Compound, Space group, Functional, Result
orthorhombic Ca₇LaZn₅Si₄, Cmcm, ML-r2SCAN, Drude plasma frequency 1.92 eV
orthorhombic Sr₃Ni₆Sb₄As₂, Immm, ML-r2SCAN, Drude plasma frequency 3.47 eV
orthorhombic Rh₂Pd₃Pt₃, Pmmm, ML-r2SCAN, Drude plasma frequency 6.15 eV
monoclinic ordered AgAl₁.₅Ga₁.₅, C2/m, ML-r2SCAN, Drude plasma frequency 7.46 eV
FeN, F-43m, ML-r2SCAN, Drude plasma frequency 2.96 eV
cubic ordered Al₀.₄In₀.₆, F-43m, ML-r2SCAN, unscreened plasma frequency ωp from the r²SCAN functional 9.01 eV
monoclinic SrLaTa₄Cu₂Au₈, Pm, ML-r2SCAN, Drude plasma frequency 3.13 eV
TiAgZnGa, Pmmm, ML-r2SCAN, Drude plasma frequency 4.17 eV
La3Au2In4, Immm, ML-r2SCAN, Drude plasma frequency 2.63 eV
tetragonal BaSr₂La₂YTe₆, P-4m2, ML-r2SCAN+rVV10, Drude plasma frequency 2.97 eV
orthorhombic Ag₃Pt, Cmmm, ML-r2SCAN, Drude plasma frequency 7.18 eV
orthorhombic Rb₂IrSn₂, Ibam, ML-r2SCAN+rVV10, Drude plasma frequency 2.14 eV
tetragonal YBaZnGe₂, I-4m2, ML-r2SCAN, Drude plasma frequency 3.05 eV
monoclinic LaGaAl, C2/m, ML-r2SCAN, Drude plasma frequency 3.09 eV
Ba2FeIn7, P-4m2, ML-r2SCAN, Drude plasma frequency 3.07 eV
tetragonal Ba₂Pd₆MgGe, P4/nmm, ML-r2SCAN, Drude plasma frequency 2.70 eV